Estimates, from a fitted model

Columns: ML-estimated band gap [electronvolts]; ML-estimated atomic volume [Å^3]; ML-estimated Debye temperature [K]; ML-estimated thermal conductivity λ [W/(m K)]
Cmc21 Ca2SrSb1.92As0.08: 1.62, 35.0, 223, 2.16
Cs2AgBiF6: 3.58, 20.3, 201, 0.57
Cu1.91K0.09HgSnS4: 0.96, 21.4, 240, 1.52
KCu3SbF10: 3.00, 13.79, 282, 1.23
Hf0.97Cu0.03S2: 1.98, 22.2, 233, 6.8
cubic K2RbTlF6 (Fm-3m, no. 225): 5.28, 19.16, 215, 1.32
GeAl2(ON)2: 4.89, 12.24, 656, 12.6
ZnHo1.8Er0.2Se4: 1.92, 26.0, 225, 1.59
CaCu3Ti3.5Hf0.5O12: 1.70, 10.21, 605, 2.70
NaBiPbSe3: 0.59, 27.6, 178, 0.485
SiS1.88Se0.12: 3.30, 24.8, 235, 4.03
ordered Cd0.5Zn0.5GeP2: 1.95, 21.2, 381, 10.4
LiSi0.85Ge0.15B6: 2.24, 8.95, 1079, 19.1
ZnSn0.96Ge0.04P2: 1.62, 22.5, 364, 7.6
CsMnI2.95F0.05: 3.45, 40.6, 104, 0.490
CdB0.4P1.6: 1.56, 19.89, 271, 2.69
KGaSi0.2Sn0.8S4: 2.91, 26.6, 215, 1.16
EuCl1.6Br0.4: 3.50, 26.4, 204, 1.08
Cu2Sn0.4Si0.6S3: 1.66, 18.66, 317, 1.43
Sr2VGaS6: 1.45, 22.5, 275, 0.92
tetragonal NdCuMo0.3Te0.7O (P4/nmm, no. 129): 1.42, 18.32, 247, 1.85
Al0.62Ga0.38P: 2.41, 20.5, 477, 27.6
CsCuS2: 1.65, 28.9, 165, 1.07
Pm-3m Sr3SbN0.9016Br0.0184O0.06: 1.15, 27.8, 291, 1.64
Rb2Sn(OH)6: 4.91, 11.40, 318, 1.44
Ba2ScTe5In: 1.23, 34.6, 178, 0.69
Ca6Ta2S11: 2.11, 23.8, 285, 1.60
Zr0.73Ti0.27S3: 1.57, 20.0, 306, 3.32
Eu2FeNO6: 1.79, 11.92, 370, 2.86